Values estimated by a neural network for known or invented materials.

When FrCsLi2Zn2Po4 [P-1] is calculated with ML-r2SCAN shifted to the HSE06 gap+SOC, the birefringence in the long-wavelength limit is 0.12.
When YSb₂O₅N [P1] is calculated with ML-r2SCAN shifted to the HSE06 gap, the birefringence in the long-wavelength limit is 0.09.
When PbBrF [C2] is calculated with ML-r2SCAN shifted to the HSE06 gap, the birefringence in the long-wavelength limit is 0.12.
When C₁₀H₈Ca₂GaN₂ [C2/c] is calculated with ML-r2SCAN+rVV10 shifted to the HSE06 gap, the birefringence in the long-wavelength limit is 0.22.
We ran ML-r2SCAN+rVV10 shifted to the HSE06 gap on ZnInGaSe₄ [I-4] and found that its birefringence in the long-wavelength limit is 0.015.
When LiAgMnBr4 [Imma] is calculated with ML-r2SCAN+U shifted to the HSE06 gap, the birefringence in the long-wavelength limit is 0.024.
When Tl₂ZrBr₆ [R-3] is calculated with ML-r2SCAN+rVV10 shifted to the HSE06 gap, the birefringence in the long-wavelength limit is 0.025.
We ran ML-r2SCAN+U shifted to the HSE06 gap on GaV₃O₉ [P-6c2] and found that its birefringence in the long-wavelength limit is 0.020.
We ran ML-r2SCAN shifted to the HSE06 gap on InSb₃₁O₄₈ [P1] and found that its birefringence in the long-wavelength limit is 0.06.
We ran ML-r2SCAN+rVV10 shifted to the HSE06 gap on CsBaAl2GeHS12 [C2/c] and found that its birefringence in the long-wavelength limit is 0.11.
When GaSn4As5 [P21212] is calculated with ML-r2SCAN+rVV10 shifted to the HSE06 gap, the birefringence in the long-wavelength limit is 0.12.
When Be₂TeSe [P3m1] is calculated with ML-r2SCAN+rVV10 shifted to the HSE06 gap, the birefringence in the long-wavelength limit is 0.03.
We ran ML-r2SCAN shifted to the HSE06 gap on LuNb₂F₅Br [P1] and found that its birefringence in the long-wavelength limit is 0.21.
We ran ML-r2SCAN+rVV10 shifted to the HSE06 gap on Cs₃RbSb₄Se₄S₄ [Pnnm] and found that its birefringence in the long-wavelength limit is 0.3.
We ran ML-r2SCAN shifted to the HSE06 gap on CaGe₂NbO₇ [P2/m] and found that its birefringence in the long-wavelength limit is 0.13.
We ran ML-r2SCAN shifted to the HSE06 gap on RbLi(NO₃)₂ [P-42₁m] and found that its birefringence in the long-wavelength limit is 0.10.